Machine-learning estimates for materials that may not exist:

ML-DFT-r2SCAN run on amorphous B66Ca17Si17 oxide (remark: a learned potential made the glass) finished: total dielectric constant (electronic + ionic) = 5.45
ML-r²SCAN+rVV10 with HSE06 band edges run on Fm-3m CaS(100) on I-42d CuGaSe2(110) finished: valence band lineup (CaS measured from CuGaSe2) = -1.27 eV
ML-r²SCAN with HSE06 band edges run on BaCu2O2 in I4_1/amd, Br_O, in the growth environment that most promotes this defect (remark: further charges may be stable) finished: formation energy for E_F in the middle of the band gap = 2.72 eV
ML-HSE06 + spin-orbit coupling run on interface of germanium with ZnS1−xSex (x = 0.1875), (110) orientation, at the in-plane lattice constant of Al0.8125Ga0.1875P (remark: this method failed a lab check) finished: valence band lineup (Ge measured from ZnS0.8125Se0.1875) = 2.23 eV
ML-DFT-r2SCAN run on face-centered cubic Au, dilute solid solution of lanthanum finished: heat of solution with respect to the pure elemental solute = -2.16 eV
ML-r²SCAN+rVV10 run on amorphous Sb46Sn37In17 oxide (remark: a learned potential made the glass) finished: energy of formation ΔE_f = -1.65 eV/atom
ML-r²SCAN+rVV10 run on Ba11CdTe4O24 in I4_1/a finished: hole eff. mass = 6.0 m0
ML-r²SCAN+rVV10 run on amorphous TiO2–Ta2O5–SiO2 (80.4 mol% TiO2, 8.7 mol% Ta2O5, 10.9 mol% SiO2) (remark: a learned potential made the glass) finished: density (d) = 4.52 g/cm3
ML-DFT-r2SCAN run on GeTe3O8 in C2 (remark: without LO-TO splitting) finished: ω_max(Γ) = 820 1/cm
ML-r²SCAN with HSE06's shift run on amorphous Si0.77Y0.23O0.75N0.75 (remark: a learned potential made the glass; this method failed a lab check) finished: estimated optical band gap E_g from the Tauc plot = 4.69 eV
ML-r²SCAN+rVV10 run on amorphous Si73Y16Sr11 oxide (remark: a learned potential made the glass) finished: density (d) = 3.04 g/cm3
ML-r²SCAN with HSE06 band edges run on SrCa5O6 in C2/m, Fe_Ca, in the growth environment that most promotes this defect (remark: further charges may be stable) finished: formation energy for E_F in the middle of the band gap = 1.20 eV